Estimates from a network trained on simulations for known or invented materials (not simulated directly):

- TiN(001) on a V-terminated SrVO3(001) substrate: ML-r2SCAN+rVV10 (remark: this method failed a lab check) interfacial work of separation 2.1 J m⁻²
- non-crystalline Si29B26N24C21 (2.161 g/cm3): ML-r2SCAN+rVV10 (remark: a learned potential made the glass) Young's modulus 158 GPa
- crystalline WZrN2 in contact with a-ZrO2: ML-DFT-r2SCAN (remark: a learned potential made the glass) ideal work of separation with unrelaxed surfaces 1.7 J m⁻²
- Sr2CoTaO6 [Pmm2, orthorhombic]: ML-r2SCAN+rVV10 (remark: without LO-TO splitting) highest-frequency Γ mode without LO–TO splitting 862 cm-1
- KBeInF4 [P21/m]: ML-DFT-HSE06 predicted bandgap 3.8 eV
- Pb(001) on LiYF4(112) (scheelite structure): ML-r2SCAN+rVV10 (remark: this method failed a lab check) interfacial work of separation 0.2 J m⁻²
- LaRh2/6H-SiC(0001) contact: ML-DFT-r2SCAN interfacial energy per unit area (γ_int) 0.9 J m⁻²
- Ti(0001) on a ZrC(110) substrate: ML-r2SCAN+rVV10 (remark: this method failed a lab check) interfacial work of separation 5.3 J m⁻²
- La0.5Y0.5ScO3/SrSnO3 on La0.5Y0.5ScO3(001): an ML model of a dielectric-dependent hybrid + spin-orbit coupling (remark: this method failed a lab check) conduction band offset E_c(second layer) − E_c(first layer) -2.6 eV
- Rb2ZnGeTe4 [I-42m], (102) surface: ML-r2SCAN+rVV10 ionization energy 4.4 eV
- MgSeSO6F2 [P-3]: ML-r2SCAN+rVV10 hole mass 8 m_e
- Yb2Y4SbC2 [Pmmn, orthorhombic]: ML-DFT-r2SCAN predicted bandgap 0.0 eV